Estimated by a model fitted to DFT

The Ge_Si-Cr_i pair in Si2N2O in Cmc21 was studied in surrogate HSE06 (remark: shallow levels aren't counted), where its transition level for +2/+1 relative to the VBM equals 1.09 eV.

Within ML-predicted HSE06, the Lu_Hf-Si_O complex in monoclinic HfO2 in P21/c (remark: shallow levels aren't counted) is found to have a ε(+5/+3) above the valence band maximum of 2.25 eV.

The C_N-Ge_B complex in c-BN was studied in ML-estimated HSE06 (remark: shallow levels aren't counted), where its E(+1/0) − E_VBM equals 0.33 eV.

Within ML-estimated HSE06, a complex of one Ti atom in place of a host Sc atom and interstitial H at nearest-neighbour separation in bixbyite Sc2O3 (remark: shallow levels aren't counted) is found to have a thermodynamic charge transition level (-1/-2) from the valence band of 5.36 eV.

Within ML-HSE06, the Cd_Si substitutional defect directly beside one Ga atom in place of a host Zr atom in zircon, ZrSiO4 (remark: shallow levels aren't counted) is found to have a ε(-1/-2) referenced to the valence band edge of 1.84 eV.

C substituting for N as a nearest neighbour of C substituting for Si in β-Si3N4 was studied in ML-estimated HSE06 (remark: shallow levels aren't counted), where its transition level above valence band (+2/+1) equals 0.46 eV.

The first-neighbour pair formed by K at a site normally held by Al and O on the Al sublattice in alpha-Al2O3 in R-3c was studied in estimated HSE06 (remark: shallow levels aren't counted), where its (-2/-3) level measured from the valence band maximum equals 4.65 eV.

The Al_Si-N_Si complex in 4H-SiC was studied in estimated HSE06 (remark: shallow levels aren't counted), where its -1/-2 level relative to the VBM equals 2.96 eV.

Within ML-estimated HSE06, the As_O-V_Si pair in alpha-quartz SiO2 in P3221 (remark: shallow levels aren't counted) is found to have a location of ε(+1/0) above the valence band edge of 3.3 eV.

The As_Zn-Ni_i pair in zincite (ZnO) was studied in ML-predicted HSE06 (remark: shallow levels aren't counted), where its transition level above valence band (+3/+2) equals 0.97 eV.

Ti on C's site next to interstitial Cu in C in Fd-3m was studied in estimated HSE06 (remark: shallow levels aren't counted), where its thermodynamic 0/-1 level above the valence band equals 4.09 eV.

Within estimated HSE06, the 1NN complex of the C-on-O substitution with a single Y atom replacing Ga in beta-Ga2O3 (remark: shallow levels aren't counted) is found to have a ε(+2/+1) − E_V of 2.43 eV.

Within estimated HSE06, the Ga_In-Fe_i complex in c-In2O3 (remark: shallow levels aren't counted) is found to have a thermodynamic charge transition level (+3/+2) from the valence band of 0.91 eV.

Interstitial K with the Mo-on-Al substitution as its nearest neighbour in rhombohedral LaAlO3 in R-3c was studied in ML-estimated HSE06 (remark: shallow levels aren't counted), where its E(+3/+2) − E_VBM equals 2.74 eV.

Tin substituting for gallium beside sulfur substituting for phosphorus in zinc-blende GaP was studied in ML-predicted HSE06 (remark: shallow levels aren't counted), where its transition level above valence band (+2/0) equals 1.79 eV.

Within estimated HSE06, the In monovacancy and Ge at a site normally held by Ga side by side in CuAu-type InGaAs2 (an ordered alloy) (remark: shallow levels aren't counted) is found to have a E(0/-1) − E_VBM of 0.2 eV.

C in place of one O atom paired with a Mn_La substitution in A-type La2O3 was studied in ML-predicted HSE06 (remark: shallow levels aren't counted), where its +6/+5 charge-state transition energy above the VBM equals 1.64 eV.

Within surrogate HSE06, an Au_Si substitution beside an Au_Si substitution in diamond cubic Si in Fd-3m (remark: shallow levels aren't counted) is found to have a transition level above valence band (-1/-2) of 0.98 eV.

A complex of a rhenium atom occupying a gallium lattice site and a vanadium interstitial in InGaZnO4 in P2/m (ordered alloy) was studied in ML-HSE06 (remark: shallow levels aren't counted), where its transition level above valence band (+6/+5) equals 1.05 eV.

The La_Y-W_Y pair in cubic Y2O3 in Ia-3 was studied in estimated HSE06 (remark: shallow levels aren't counted), where its 0/-1 thermodynamic level (from VBM) equals 5.09 eV.

A single Cl atom replacing N directly beside W on the Al sublattice in wurtzite AlN was studied in surrogate HSE06 (remark: shallow levels aren't counted), where its +2/+1 ionization level above the VBM equals 3.46 eV.

Si occupying one Be site next to a single Br atom replacing O in wurtzite BeO in P63mc was studied in ML-estimated HSE06 (remark: shallow levels aren't counted), where its +1/-1 charge-state transition energy above the VBM equals 7.33 eV.

Li on the Mo site paired with a Se atom occupying a S site in bulk 2H-MoS2 was studied in ML-predicted HSE06 (remark: shallow levels aren't counted), where its position of the -2/-3 level above the VBM equals 1.11 eV.

The nearest-neighbour pair of the Si_Se substitutional defect and one Fe atom in place of a host Zn atom in cubic ZnSe was studied in ML-estimated HSE06 (remark: shallow levels aren't counted), where its +2/+1 thermodynamic level (from VBM) equals 0.08 eV.